Surrogate-model predictions

formula & system & method & remark & thermodynamic 0/-1 level above the valence band [eV] \\
\hline
monoclinic HfO2 & complex of C in place of one O atom and W substituting for Hf & ML-HSE06 & shallow levels aren't counted & 3.77 \\